Estimates for ideal, clean interfaces

With estimated r²SCAN+rVV10, we obtain for R-3 MgPSe3(0001) on R-3m Bi2Se3(0001) a work of interfacial separation of 0.22 J m⁻². Calculations on P-421m AgYTe2(101) on Cmc21 Gd3GaO6(110) with estimated r²SCAN+rVV10 yield a work of interfacial separation of 0.62 J m⁻². Calculations on Cmc21 WP2(010) on Pmmn Cu3Al(001) with estimated r²SCAN+rVV10 yield a work of interfacial separation of 2 J m⁻². With estimated r²SCAN+rVV10, we obtain for a film of P63mc CdBr2(0001) on Fd-3m Ge(110) a work of interfacial separation of 0.21 J m⁻². Calculations on a film of I4/mmm Ba2HfS4(001) on I4/mmm Bi2O2Se(112) with estimated r²SCAN+rVV10 yield a work of interfacial separation of 0.55 J m⁻². With estimated r²SCAN+rVV10, we obtain for Im-3m Nb(110) on P-3m1 La2O2S(0001) (remark: this method failed a lab check: work of separation) a work of interfacial separation of 1.62 J m⁻². Calculations on a film of Fm-3m Ag(111) on R-3c Zr3O(0001) with estimated r²SCAN+rVV10 yield a work of interfacial separation of 2.93 J m⁻². Calculations on a film of Pm-3m NiAl(110) on I-42d MgGeP2(101) with estimated r²SCAN+rVV10 (remark: this method failed a lab check: work of separation) yield a work of interfacial separation of 1.43 J m⁻². Calculations on a film of P63/mmc Ru(0001) on Pnma SrGd2O4(001) with estimated r²SCAN+rVV10 (remark: this method failed a lab check: work of separation) yield a work of interfacial separation of 1.62 J m⁻². Calculations on a film of R-3m PdCoO2(01-12) on Pbcn V2C(010) with estimated r²SCAN+rVV10 yield a work of interfacial separation of 3.52 J m⁻². Calculations on a film of Pn-3m Cu2O(110) on P212121 Ag2GeO3(001) with estimated r²SCAN+rVV10 yield a work of interfacial separation of 1.73 J m⁻². Calculations on a film of P21/m TaS3(10-2) on Pm-3n V3Sb(110) with estimated r²SCAN+rVV10 yield a work of interfacial separation of 3.74 J m⁻².